Neural-network predictions for possibly hypothetical materials.

[ML-r2SCAN+U] TmPO4 (thulium(III) phosphate) (space group I41/a): incompressibility = 182 GPa
[an ML model of a learned potential] amorphous Ga23As27Se20S30: mass density (ρ) = 3.94 g/cc
[ML-DFT-r2SCAN] GeVN2 (space group P63/mmc): incompressibility = 217 GPa
[ML-DFT-HSE06] Ba12BiV7O30(O2) (space group Cm): estimated E_g = 4.14 eV
[ML-r2SCAN+rVV10] rutile-type silica(100) covered by copper(001) (remark: this method failed a lab check): separation work = 0.40 J m⁻²
[ML-DFT-r2SCAN] InMgPbF6 (space group P-31c): estimated E_g = 2.92 eV
[ML-HSE06 + spin-orbit coupling] GaAsP (50% P)/In0.0625Al0.875Ga0.0625As, strained to GaAs (001) (remark: this method failed a lab check): conduction-band edge of In0.0625Al0.875Ga0.0625As above that of GaAs0.5P0.5 = -0.12 eV
[ML-DFT-r2SCAN] Li6Mg3Al8Zn2Tc6O32 (space group C2/c): effective hole mass = 10.7 m_0
[ML-DFT-r2SCAN] W impurity in Pt at T = 600 K: ΔG_seg (bulk → GB) = -0.03 eV
[ML-DFT-r2SCAN] Y3SiSb4Mo4(001) (space group P4/nmm): WF = 3.50 eV
[ML-r2SCAN+rVV10] La3AuGeS7 (space group P63), at 300 K: monoisotopic lattice thermal conductivity = 2.41 W m⁻¹ K⁻¹
[ML-r2SCAN+rVV10 with HSE06 band edges] platinum diselenide monolayer in contact with cobalt disilicide (110) (remark: this method failed a lab check): electron Schottky barrier = 0.95 eV
[ML-r2SCAN+rVV10] Fr2NpO4(001) (space group I4/mmm): VBM depth below vacuum = 3.03 eV
[ML-r2SCAN with HSE06 band edges] VPt2 contact on c-BN(110) (remark: this method failed a lab check): electron Schottky barrier = 3.23 eV
[ML-r2SCAN+rVV10] amorphous (SiO2)0.54(HfO2)0.35(ZrO2)0.11 (remark: a learned potential made the glass): mass density (ρ) = 4.84 g/cc
[ML-HSE06+D3] ZnGeAsP (space group I212121): estimated E_g = 1.63 eV
[ML-r2SCAN with HSE06 band edges] Pd2As contact on H-terminated diamond(100) (remark: this method failed a lab check): electron Schottky barrier = 4.91 eV
[ML-r2SCAN+rVV10] monolayer Sb2Te3 on Cu3Au(111): ideal work of separation (unrelaxed) = 1.01 J m⁻²
[ML-DFT-r2SCAN] V3Sb contact on Ga2AsSb(001): specific interface energy γ_i = 0.95 J m⁻²
[ML-DFT-r2SCAN] DyB2Ta2 (space group Cmcm): intrinsic resistivity at 300 K = 30.2 μΩ-cm
[ML-r2SCAN+rVV10 with HSE06 band edges] P21/c La2Si2O7(011) on Cmcm Ta3N5(110): valence-band edge of La2Si2O7 above that of Ta3N5 = -1.94 eV
[ML-r2SCAN+rVV10] Mo3NbSe2 (space group P4mm), (001) surface: surface energy σ = 0.28 J m⁻²
[an ML model of a dielectric-dependent hybrid + spin-orbit coupling] strontium stannate/potassium tantalate, strained to SrTiO3 (001) (remark: this method failed a lab check): conduction-band edge of KTaO3 above that of SrSnO3 = -0.50 eV
[ML-r2SCAN+rVV10] Cu(111) on PdCoO2(01−11) (delafossite structure) (remark: this method failed a lab check): separation work = 2.23 J m⁻²
[ML-DFT-r2SCAN] amorphous Ta40Y33S27 oxide (remark: a learned potential made the glass): estimated energy gap including band tails = 3.81 eV
[ML-DFT-r2SCAN] alumina covered by Nb3La (remark: a learned potential made the glass): work of separation W_sep without relaxation = 2.43 J m⁻²
[ML-DFT-r2SCAN] Ca3Zn3Co8IrRu (space group P4/mmm), one zinc and one ruthenium atom with their lattice sites swapped, charge: 0: E_f (close antisite pair) = 0.03 eV
[ML-DFT-r2SCAN] Ti5Ge2C3 (space group R-3m), (10-11) surface: surface energy σ = 2.25 J m⁻²
[ML-DFT-r2SCAN] Na2ZrTeO6(11-23) (space group R-3): r²SCAN adsorption energy of F = -0.03 eV
[ML-r2SCAN+rVV10] Fm-3m lead selenide (100)/I4/mmm bismuth oxyselenide (101) interface, fit 2 (remark: this method failed a lab check): ideal work of separation (W_sep) = 0.52 J m⁻²
[ML-PBEsol + spin-orbit coupling] Ca16In8IrPd7 (space group R3m): intrinsic resistivity at 300 K = 79 μΩ-cm
[ML-DFT-r2SCAN] Ag2InGaO4 (space group P-3m1), (01-11) surface, from the bulk band edges: VBM depth below vacuum = 5.19 eV